Surrogate-model predictions

According to estimated HSE06, a Sc_Be-Fe_i pair in wurtzite beryllia has a complex binding energy (Sc_Be^+1 + Fe_i^+1 -> (Sc_Be-Fe_i)^+2, positive means attraction) of -0.53 eV.
At the ML-predicted HSE06 level, a Cl_C-Na_i pair in 4H-silicon carbide (remark: shallow levels aren't counted) shows a (−1/0) thermodynamic transition level below the conduction band edge of 0.01 eV.
At the surrogate HSE06 level, a Sc_Hf-Be_i pair in monoclinic hafnia shows a complex binding energy (Sc_Hf^0 + Be_i^+2 -> (Sc_Hf-Be_i)^+2, positive means attraction) of 0.38 eV.
At the ML-predicted r²SCAN level, interstitial copper (Cu_i) diffusion in bixbyite yttria [Ia-3] (q = -1) shows a migration barrier of 1.16 eV.
At the estimated HSE06 level, a N_O-Y_In pair in bixbyite indium(III) oxide [Ia-3] shows a complex binding energy (N_O^+4 + Y_In^0 -> (N_O-Y_In)^+4, positive means attraction) of -0.19 eV.
According to ML-predicted HSE06, a La_Mo-F_i pair in 2H-molybdenum disulphide [P63/mmc] has a complex binding energy (La_Mo^0 + F_i^-1 -> (La_Mo-F_i)^-1, positive means attraction) of 0.72 eV.
At the ML-HSE06 level, a P_Al-Ti_Al pair in wurtzite aluminum nitride (remark: shallow levels aren't counted) shows a (−1/0) thermodynamic transition level above the valence band edge of 4.76 eV.
According to estimated HSE06, a F_O-Ga_O pair in zircon (ZrSiO4) has a complex binding energy (p-type limit, EF = Ev, positive means attraction) of -1.25 eV.
At the ML-HSE06 level, As on Si's site next to Se on Si's site in zinc-blende SiGe [F-43m] (an ordered alloy) shows a complex binding energy (As_Si^+1 + Se_Si^0 + e⁻ -> (As_Si-Se_Si)^0, positive means attraction) of 0.22 eV.
According to ML-predicted HSE06, a Cu_Zn-W_Zn pair in zinc blende ZnSe (remark: shallow levels aren't counted) has a (0/+1) thermodynamic transition level above the valence band edge of 1.45 eV.
At the ML-predicted HSE06 level, a Hf_Al-Zr_Al pair in zinc blende aluminum arsenide shows a complex binding energy (Hf_Al^0 + Zr_Al^0 -> (Hf_Al-Zr_Al)^0, positive means attraction) of 0.59 eV.
At the ML-estimated HSE06 level, interstitial Be next to interstitial Si in beta-Si3N4 [P63/m] (remark: shallow levels aren't counted) shows a (+2/+4) thermodynamic transition level above the valence band edge of 1.35 eV.